Estimated by a model fitted to DFT

ML-r2SCAN+rVV10 predicts that the Gd<sub>2</sub>BiO<sub>2</sub> (101)/TlBiTe<sub>2</sub> (0001) interface (remark: this method failed a lab check: work of separation) has a work of separation of 0.45 J/m².